Estimated by a model fitted to DFT

rutile GeO2, Al(Ge)-In(Ge) pair; ML-HSE06 (remark: shallow levels aren't counted); (-/0) charge transition level above the VBM: 0.66 eV
bixbyite In2O3, Si(O)-Ni(i) pair; surrogate HSE06 (remark: shallow levels aren't counted); (0/+) charge transition level above the VBM: 2.21 eV
4H-SiC (P63mc), P on C's site next to interstitial Ni; ML-estimated HSE06 (remark: shallow levels aren't counted); (0/+) charge transition level above the VBM: 2.46 eV
monoclinic HfO2, Li(Hf)-S(O) pair; ML-estimated HSE06 (remark: shallow levels aren't counted); (3-/-) charge transition level above the VBM: 3.04 eV
HfZrO4 (Pc), Cu on Hf's site next to Fe on Zr's site, an ordered alloy; ML-predicted HSE06 (remark: shallow levels aren't counted); (3-/2-) charge transition level above the VBM: 1.88 eV
monoclinic ZrO2, Al(Zr)-Fe(Zr) pair; surrogate HSE06 (remark: shallow levels aren't counted); (-/0) charge transition level above the VBM: 1.16 eV
beta-Ga2O3 (C2/m), La(Ga)-Mo(Ga) pair; estimated HSE06 (remark: shallow levels aren't counted); (0/+) charge transition level above the VBM: 3.16 eV
α-Al2O3 (R-3c), C(Al)-Sr(Al) pair; estimated HSE06 (remark: shallow levels aren't counted); (-/0) charge transition level above the VBM: 5.17 eV
α-quartz SiO2 (P3221), Ca on Si's site next to Sc on Si's site; ML-HSE06 (remark: shallow levels aren't counted); (2-/-) charge transition level above the VBM: 3.8 eV
zinc blende Si0.5Ge0.5, pair made of phosphorus incorporated on the germanium sublattice and the vanadium interstitial, ordered mixed crystal; ML-estimated HSE06 (remark: shallow levels aren't counted); (0/+) charge transition level above the VBM: 0.8 eV
wurtzite GaN (P63mc), Be(Ga)-Ni(i) pair; ML-predicted HSE06 (remark: shallow levels aren't counted); (-/0) charge transition level above the VBM: 2.57 eV
diamond-cubic Ge (Fd-3m), Fe(i)-N(i) pair; estimated HSE06 (remark: shallow levels aren't counted); (0/+) charge transition level above the VBM: 0.36 eV
zinc-blende InP (F-43m), S on P's site next to Zr on In's site; surrogate HSE06 (remark: shallow levels aren't counted); (0/2+) charge transition level above the VBM: 1.28 eV
sinoite (Si2N2O), B(Si)-Ba(Si) pair; ML-HSE06 (remark: shallow levels aren't counted); (-/0) charge transition level above the VBM: 1.66 eV
c-Si, Pt(Si)-Mn(i) pair; ML-HSE06 (remark: shallow levels aren't counted); (0/+) charge transition level above the VBM: 0.67 eV
ZnGaInO4 (P2/m), Si(O)-V(Ga) pair, ordered mixed crystal; ML-HSE06 (remark: shallow levels aren't counted); (-/+) charge transition level above the VBM: 2.55 eV